Formula & Functional & Remark & Hole barrier from the first layer into the second [eV] \\
\hline
interface of Ge with AlGaAs (81.25% Al) on GaAs$_{0.375}$P$_{0.625}$(001) & ML-HSE06 + SOC & this method failed a lab check & 1.15 \\
interface of GeSn (12.5% Sn) with GaAsSb (6.25% Sb) on Si$_{0.75}$Ge$_{0.25}$(110) & ML-HSE06 + SOC & this method failed a lab check & 0.74 \\
interface of Al$_{0.3125}$Ga$_{0.6875}$As$_{0.5}$P$_{0.5}$ with GeSn (6.25% Sn) on Ge(110) & ML-HSE06 + SOC & this method failed a lab check & -1.11 \\
Si0.03125Ge0.96875/Hg0.3125Zn0.6875Se on GaAs(001) & ML-HSE06 + SOC & this method failed a lab check & 0.96 \\
In0.4375Ga0.5625As0.5625P0.4375/Ge on Ge(110) & ML-HSE06 + SOC & this method failed a lab check & -0.61 \\
interface of CdMgS (6.25% Cd) with SiGe (96.875% Ge) on Si$_{0.25}$Ge$_{0.75}$(001) & ML-HSE06 + SOC & this method failed a lab check & -2.49 \\
interface of Al$_{0.125}$Ga$_{0.875}$As$_{0.875}$P$_{0.125}$ with Al$_{0.25}$Ga$_{0.75}$As$_{0.25}$Sb$_{0.75}$ on GaAs(110) & ML-HSE06 + SOC & this method failed a lab check & -0.97 \\
interface of Zn$_{0.625}$Cd$_{0.375}$S$_{0.375}$Te$_{0.625}$ with InAlAs (56.25% In) on GaSb(001) & ML-HSE06 + SOC & this method failed a lab check & -0.18 \\
interface of AlGaSb (50% Al) with In$_{0.5625}$Al$_{0.4375}$As$_{0.5}$P$_{0.5}$ on InP(001) & ML-HSE06 + SOC & this method failed a lab check & 1.05 \\
Si0.25Ge0.75/Si0.78125Ge0.21875 on Ge(001) & ML-HSE06 + SOC & this method failed a lab check & 0.26 \\
Si0.65625Ge0.34375/Al0.625Ga0.375As0.1875Sb0.8125 on Si(110) & ML-HSE06 + SOC & this method failed a lab check & -0.77 \\
interface of Al$_{0.625}$Ga$_{0.375}$As$_{0.125}$Sb$_{0.875}$ with Al$_{0.5625}$Ga$_{0.4375}$As$_{0.375}$Sb$_{0.625}$ on Al$_{0.8125}$Ga$_{0.1875}$Sb(001) & ML-HSE06 + SOC & this method failed a lab check & 0.00 \\
interface of AlGaAs (18.75% Al) with In$_{0.3125}$Al$_{0.625}$Ga$_{0.0625}$As on InP(001) & ML-HSE06 + SOC & this method failed a lab check & 0.35 \\
interface of AlAs with In$_{0.375}$Al$_{0.25}$Ga$_{0.375}$As$_{0.125}$P$_{0.875}$ on GaAs(001) & ML-HSE06 + SOC & this method failed a lab check & -0.03 \\
Zn0.6875Cd0.3125Se/In0.25Al0.75As0.375P0.625 on Zn0.75Cd0.25Se(001) & ML-HSE06 + SOC & this method failed a lab check & -0.32 \\
interface of SiGe (21.875% Ge) with Si$_{0.59375}$Ge$_{0.28125}$Sn$_{0.125}$ on GaAs(001) & ML-HSE06 + SOC & this method failed a lab check & -0.18 \\
Al0.125Ga0.875As/Zn0.875Mg0.125Se on In0.25Ga0.75As(001) & ML-HSE06 + SOC & this method failed a lab check & 0.97 \\
interface of GaAsSb (56.25% Sb) with Al$_{0.625}$Ga$_{0.375}$P$_{0.5}$Sb$_{0.5}$ on CdTe(110) & ML-HSE06 + SOC & this method failed a lab check & 0.28 \\
interface of SiGe (9.375% Ge) with InGaAs (18.75% In) on Si$_{0.125}$Ge$_{0.875}$(001) & ML-HSE06 + SOC & this method failed a lab check & -0.12 \\
interface of SiGe (43.75% Ge) with SiGe (75% Ge) on Si(001) & ML-HSE06 + SOC & this method failed a lab check & -0.33 \\
AlAs0.3125Sb0.6875/InP0.875Sb0.125 on InP0.9375Sb0.0625(001) & ML-HSE06 + SOC & this method failed a lab check & 0.29 \\
interface of InGaSb (12.5% In) with InP on In$_{0.875}$Ga$_{0.125}$P(001) & ML-HSE06 + SOC & this method failed a lab check & 1.38 \\
interface of In$_{0.5}$Al$_{0.1875}$Ga$_{0.3125}$As with In$_{0.5}$Al$_{0.5}$As$_{0.75}$Sb$_{0.25}$ on AlAs$_{0.25}$P$_{0.75}$(001) & ML-HSE06 + SOC & this method failed a lab check & -0.27 \\
interface of InGaAs (18.75% In) with GaAsSb (25% Sb) on InP(001) & ML-HSE06 + SOC & this method failed a lab check & -0.19 \\
interface of AlAs with In$_{0.125}$Ga$_{0.875}$As$_{0.625}$P$_{0.375}$ on GaAs(001) & ML-HSE06 + SOC & this method failed a lab check & -0.45 \\
interface of Zn$_{0.1875}$Cd$_{0.5625}$Mg$_{0.25}$Te with ZnCdTe (12.5% Zn) on CdTe(001) & ML-HSE06 + SOC & this method failed a lab check & -0.14 \\
Hg0.5Cd0.5S/In0.9375Ga0.0625As0.5625P0.4375 on InP(110) & ML-HSE06 + SOC & this method failed a lab check & -0.81 \\
interface of InGaP (31.25% In) with In$_{0.25}$Al$_{0.1875}$Ga$_{0.5625}$As on GaP(001) & ML-HSE06 + SOC & this method failed a lab check & -0.55 \\
GaAs0.125Sb0.875/AlAs0.5625P0.4375 on GaAs0.25P0.75(110) & ML-HSE06 + SOC & this method failed a lab check & 1.93 \\
interface of HgMgSe (25% Hg) with Cd$_{0.0625}$Mg$_{0.9375}$S$_{0.6875}$Se$_{0.3125}$ on ZnTe(001) & ML-HSE06 + SOC & this method failed a lab check & 0.51 \\
Cd0.75Mg0.25Se/ZnSe on CdTe(001) & ML-HSE06 + SOC & this method failed a lab check & -0.44 \\
In0.5625Al0.1875Ga0.25As0.8125P0.1875/Zn0.5625Cd0.3125Mg0.125Se0.375Te0.625 on InP(001) & ML-HSE06 + SOC & this method failed a lab check & 0.02 \\